Estimates for ideal, clean interfaces

AlN(0001)B with a LiO(0001) overlayer
functional: ML-r²SCAN+rVV10
work of separation: 2.5 J/m²

OsSb$_2$(101) with a RuGe(100) overlayer
functional: ML-r²SCAN+rVV10
work of separation: 2.7 J/m²

Ta$_2$C(10$\bar{1}$0) with a NiSb(10$\bar{1}$0) overlayer
functional: ML-r²SCAN+rVV10
work of separation: 3.5 J/m²

ZrSe$_2$(0001) with a Bi$_2$OS$_2$(001) overlayer
functional: ML-r²SCAN+rVV10
work of separation: 0.3 J/m²

AgCuS(010) with a CoAl(100) overlayer
functional: ML-r²SCAN+rVV10
remark: this method failed a lab check: work of separation
work of separation: 3.5 J/m²

Th$_2$N$_2$Te(103) with a Ti$_5$Al$_2$C$_3$(0001) overlayer
functional: ML-r²SCAN+rVV10
remark: this method failed a lab check: work of separation
work of separation: 2.3 J/m²

interface between Ga(010) and PdSi(011)
functional: ML-r²SCAN+rVV10
remark: this method has passed no lab check, and failed one on pairs that react
work of separation: 2 J/m²

CoB(210) with a Co$_2$MnGa(110) overlayer
functional: ML-r²SCAN+rVV10
work of separation: 4.4 J/m²